MgEr on CdSe(0001)
functional: ML-r²SCAN
interfacial energy: -1.99 J/m2

PtAl₂ on 3C-SiC(001)
functional: ML-r²SCAN
interfacial energy: 1.61 J/m2